Estimated by a model fitted to DFT

P6/mmm LaGa2(10-12) on Fm-3m CsH(110)
functional: ML-predicted r²SCAN+rVV10
remark: this method failed a lab check: work of separation
work of separation: 0.9 J/m²

trigonal BaZnO$_{2}$(01$\bar{1}$2) grown on tetragonal AlInAs$_{2}$(100) [zincblende (110)]
functional: ML-predicted r²SCAN+rVV10
work of separation: 1.44 J/m²

cubic Ir(100) grown on orthorhombic PdSe$_{2}$(001)
functional: ML-predicted r²SCAN+rVV10
remark: this method failed a lab check: work of separation
work of separation: 2.2 J/m²

Cmc21 Bi2GeO5(100) on Fdd2 Au2O3(100)
functional: ML-predicted r²SCAN+rVV10
work of separation: 1.73 J/m²

I4/mmm In(101) on R-3m KErTe2(10-11)
functional: ML-predicted r²SCAN+rVV10
remark: this method failed a lab check: work of separation
work of separation: 0.38 J/m²

L12 ThRh$_{3}$(110) grown on antiperovskite K$_{3}$AuO(110)
functional: ML-predicted r²SCAN+rVV10
remark: this method failed a lab check: work of separation
work of separation: 1.62 J/m²

trigonal Ge$_{2}$Sb$_{2}$Te$_{5}$(0001) grown on tetragonal SrO$_{2}$(001)
functional: ML-predicted r²SCAN+rVV10
work of separation: 0.28 J/m²

cubic Nb$_{3}$Sn(111) grown on cubic K$_{2}$O(111)
functional: ML-predicted r²SCAN+rVV10
remark: this method failed a lab check: work of separation
work of separation: 2.18 J/m²